# Values estimated by a neural network for possibly hypothetical materials (not calculations)

ML-r2SCAN run on Sr6NiZn (I4/mmm) finished: elastic constant (C11) = 34 GPa
ML-r2SCAN run on YHf2In4 (I4/mmm) finished: Poisson ratio = 0.276